A fitted model's guesses for known or invented materials (not simulated directly)

VRhAl (space group Amm2), (100) surface | ML-DFT (r2SCAN) | DFT-r2SCAN adsorption energy of atomic oxygen -1.66 eV